These calculated values have been blurred a little, so none is exact

Calculations on the complex formed by a B dopant on a C site and a Mg dopant on a Si site (B(C)–Mg(Si)) in 4H-SiC [P6_3mc] with approximate HSE06 (remark: B_C–Mg_Si can rearrange into a lower defect) yield a transition level above valence band (-2/-3) of 3.08 eV.